Pt2P2O7 in C2/m
functional: ML-r2SCAN
hole mass: 2.57 m_e

Mn$_4$GaCuAg$_3$Sn$_3$S$_{12}$ in P$\bar{1}$
functional: ML-HSE06 with spin-orbit coupling where it matters, averaged at 300 K, over all directions
mean hole mass in HSE06: 1.94 mₑ

NiH3IO6·6H2O in Pc
functional: ML-r²SCAN+rVV10
hole mass: 15.4 m_e

TlIn$_3$Te$_4$ in I422
functional: ML-HSE06 with spin-orbit coupling where it matters, averaged at 300 K, over all directions
mean hole mass in HSE06: 0.37 mₑ

Rb$_2$CuVCl$_6$ in P1
functional: ML-r²SCAN+U
hole mass: 5.5 m_e

LiMn$_2$AlGa$_2$Fe$_2$H$_6$ in C2/m
functional: ML-r2SCAN
hole mass: 2.37 m_e

beryllium dinitride in C2/c
functional: ML-r2SCAN
hole mass: 0.87 m_e

NaAs(SO$_4$)$_2$ in C2/m
functional: ML-r²SCAN+U
hole mass: 3.01 m_e

Ag5YbCl8 in Cmmm
functional: ML-r²SCAN+U
hole mass: 1.80 m_e

MgCrF$_6$ in P$\bar{3}$1c
functional: ML-r²SCAN+U
hole mass: 16.2 m_e

LiBe$_2$Pb$_2$BrF$_{14}$ in P$\bar{1}$
functional: ML-r²SCAN+rVV10
hole mass: 16.0 m_e

Sc5CuBiO10 in Ibam, No. 72
functional: ML-r2SCAN
hole mass: 6.5 m_e

Zn$_3$Se$_2$S in Cc
functional: ML-r2SCAN
hole mass: 0.72 m_e

C$_{12}$H$_{13}$B$_2$N in P$\bar{1}$
functional: ML-r²SCAN+rVV10
hole mass: 6.8 m_e

CuMgGaSe$_3$ in Cm
functional: ML-HSE06 with spin-orbit coupling where it matters, averaged at 300 K, over all directions
mean hole mass in HSE06: 0.72 mₑ

Cs$_3$WCl$_7$ in P4/mbm
functional: ML-r²SCAN+U+rVV10
hole mass: 8.3 m_e

VSe5 in C2
functional: ML-r²SCAN+rVV10
hole mass: 2.26 m_e

Hg$_2$KCo$_2$F$_7$ in Imm2
functional: ML-r²SCAN+U
hole mass: 5.7 m_e

K$_4$Ge$_3$Br$_{10}$ in I4/mmm
functional: ML-r²SCAN+rVV10
hole mass: 0.137 m_e

K$_4$Y$_2$Hf$_2$Ge$_2$S$_{11}$ in P1
functional: ML-r²SCAN+rVV10
hole mass: 1.00 m_e

CsRbBr$_3$ in R$\bar{3}$
functional: ML-r²SCAN+rVV10
hole mass: 9.6 m_e

AgTiGeO$_5$ in C2/c
functional: ML-r2SCAN
hole mass: 4.7 m_e

Y5InO9 in P42/nmc
functional: ML-r2SCAN
hole mass: 3.5 m_e

AcBi$_3$S$_6$ in P2$_1$/m
functional: ML-r²SCAN+rVV10
hole mass: 1.44 m_e